{"compound": "HfN on GaP(110)", "method": "ML-r2SCAN meta-GGA", "γ_int [J/m^2]": 1.31}
{"compound": "tetragonal Cr2CoNi2Pt6W", "space_group": "I4/mmm, tetragonal", "method": "ML-r2SCAN meta-GGA", "intraband plasma frequency [eV]": 3.53}
{"compound": "hexagonal Na5AuP2", "space_group": "P6_3/mmc, hexagonal", "system": "gold interstitial", "method": "ML-r²SCAN+rVV10 with HSE06 band edges", "remark": "further charges may be stable", "donor level (0/+) above Ev [eV]": 0.95}
{"compound": "PdSn on c-BN(110)", "method": "ML-r²SCAN with HSE06 band edges", "remark": "this method failed a lab check", "electron barrier height [eV]": 2.36}
{"compound": "(1 0 1)-oriented tetragonal lanthanum monoselenide surface", "space_group": "P4/mmm, tetragonal", "method": "ML-r2SCAN meta-GGA", "work function Φ [eV]": 2.69}
{"compound": "Ba9Mg12In4Sn2Pt", "space_group": "P4/mmm", "method": "ML-r2SCAN meta-GGA", "formation enthalpy [eV atom⁻¹]": -0.40}
{"compound": "InS(010) [Pnnm]/Rb2PbCl6(100) [Fm-3m] heterojunction", "method": "ML-r²SCAN+rVV10 with HSE06 band edges", "VBO (InS − Rb2PbCl6) [eV]": 1.37}
{"compound": "Al3Sc(111) on ZrO2(210) (polar orthorhombic hafnia structure)", "method": "ML-r²SCAN+rVV10 with HSE06 band edges", "electron barrier height [eV]": 1.42}
{"compound": "monoclinic Sr4NF5", "space_group": "C2/c, monoclinic", "system": "at 300 K", "method": "ML-r2SCAN meta-GGA", "lattice contribution to thermal conductivity in the isotopically pure limit [W/(m·K)]": 2.59}
{"compound": "InTi2F8", "space_group": "Immm", "method": "ML-r²SCAN+U", "formation enthalpy [eV atom⁻¹]": -3.34}
{"compound": "ScTi4P4", "space_group": "C2/m", "method": "ML-r2SCAN meta-GGA", "room-temperature resistivity [μΩ·cm]": 56}
{"compound": "tetragonal Zn3SiO5", "space_group": "P4/nmm, tetragonal", "system": "phosphorus dopant on a silicon site", "method": "ML-r²SCAN with HSE06 band edges", "remark": "further charges may be stable", "donor level (0/+) above Ev [eV]": 3.92}
{"compound": "wurtz-stannite Ag2CdSiS4", "system": "calcium dopant on a silver site, in the growth that favours it most", "method": "ML-r²SCAN with HSE06 band edges", "remark": "further charges may be stable", "defect formation enthalpy with the Fermi energy at midgap [eV]": 1.06}
{"compound": "monoclinic K2PaV2O7", "space_group": "C2/m, monoclinic", "method": "ML-HSE06 hybrid DFT", "estimated bandgap [eV]": 0.97}
{"compound": "(1 0 0)-oriented monoclinic ScSb3As2S9 surface", "space_group": "C2/m, monoclinic", "method": "ML-r²SCAN+D4", "ionization energy [eV]": 5.66}
{"compound": "Ge/In0.0625Ga0.9375As0.75P0.25 heterojunction on a (110) Ge substrate", "method": "ML-HSE06 + SOC", "remark": "this method failed a lab check", "CBO (In0.0625Ga0.9375As0.75P0.25 − Ge) [eV]": 0.05}
{"compound": "Ru in the Ni matrix (T = 900 K)", "method": "ML-r2SCAN meta-GGA", "free energy change per solute atom on segregation from the bulk to grain boundaries [eV]": -0.23}
{"compound": "monoclinic diindium pentatelluride", "space_group": "Cc, monoclinic", "system": "hydrogen interstitial defect", "method": "an ML model of the study of a defect (r²SCAN+rVV10, against HSE06's band edges)", "remark": "further charges may be stable", "E_form (mid-gap Fermi level, growth conditions favoring the defect) [eV]": 1.36}
{"compound": "cubic copper(I) tetracyanoborate", "space_group": "F-43m, cubic", "system": "neutral nitrogen vacancy, N-rich", "method": "ML-r2SCAN meta-GGA", "defect formation enthalpy ΔHf [eV]": 3.29}
{"compound": "F-43m SiC(100) on P63/m Ba4Ta2O9(10-10)", "method": "ML-r²SCAN+rVV10", "remark": "this method failed a lab check", "interfacial work of separation [J/m^2]": 1.46}
{"compound": "monoclinic Ag2SrSiSe3S", "space_group": "Cm, monoclinic", "method": "ML-r²SCAN and r²SCAN+rVV10", "static εr": 12.0}
{"compound": "NaYS2(10-14) [R-3m] with an YMg(110) [Pm-3m] overlayer", "method": "ML-r²SCAN+rVV10", "remark": "this method failed a lab check", "interfacial work of separation [J/m^2]": 0.96}
{"compound": "CsGeBr3", "space_group": "F222", "method": "ML-r²SCAN+rVV10", "K0 [GPa]": 12.7}
{"compound": "(0001)-oriented hexagonal Tc2Ru3C surface", "space_group": "P-6m2, hexagonal", "method": "ML-DFT (PBEsol)", "work function Φ [eV]": 5.25}